crystal, space group, system, theory, remark, result
Tl3Zn12Fe3Bi4S2O31, #194, "Zn hopping between interstitial positions, ion charge: 2, path: the easiest", ML-HSE06 on a learned potential's paths, -, E_mig 0.8 eV
Al9Si2O16(GaO3), #8, (010) surface plane, ML-r²SCAN, -, ionization potential 6.7 eV
InSe(0001) [P6_3/mmc] on trigonal La2O3(0001), -, -, ML-r2SCAN+rVV10, this method failed a lab check, interface separation energy 0.3 J/m^2
ordered Cd0.25Zn0.75S, #215, (100) surface plane, an ML model of the study of adsorption in HSE06+D4 (starting from r2SCAN+rVV10's structures), -, sulfur adsorption energy E_ads at the HSE06-D4 level 0.7 eV
Os2TaIn, #26, (010) surface plane, an ML model of the study of adsorption in HSE06+D4 (starting from r2SCAN's structures), -, nitrogen adsorption energy E_ads at the HSE06-D4 level -0.2 eV
Fr2Pd3Se4, #69, "(001) surface plane, from the bulk band edges", ML-HSE06, -, ionization potential 4.1 eV
"SiBaAlBOxNy glass (Si:Ba:Al:B = 84:6:5:5, O:N = 84:16)", -, -, ML-r2SCAN+rVV10, a learned potential made the glass, ΔEf -2.6 eV atom⁻¹
amorphous La53Se47 oxide, -, -, ML-r2SCAN+rVV10, a learned potential made the glass, tensile modulus 52 GPa
CuZn on ZnO(0001), -, -, ML-r²SCAN, -, interfacial energy per unit area (γ_int) 1.1 J/m^2
ScRu6Ge6, #65, -, ML-r²SCAN, -, intraband plasma frequency 3.3 eV
K2AgSbS4, #34, "substitutional Te on the Sb site (Te_Sb), Δμ at the growth limit of lowest defect ΔHf", ML-r2SCAN+rVV10 with HSE06 band edges, further charges may be stable, formation energy with the Fermi level at midgap 1.2 eV
"InLaAlOxNy glass (In:La:Al = 45:35:20, O:N = 66:34)", -, -, ML-r²SCAN, a learned potential made the glass, total dielectric constant (electronic + ionic) 21
Li3Al2SbTe2Br2, I-4m2, -, ML-HSE06, -, estimated electronic band gap 2.3 eV
GaAlSb2, I-42d, "interstitial Sb, in the growth that favours it most", ML-r2SCAN+rVV10 with HSE06 band edges, further charges may be stable, formation energy with the Fermi level at midgap 3.4 eV
LaBiCu2O2Se2, P4mm, -, ML-r²SCAN, -, modulus of rigidity 32 GPa
Ag2Hg2SiSe3S2, #1, -, ML-HSE06, -, estimated electronic band gap 1.3 eV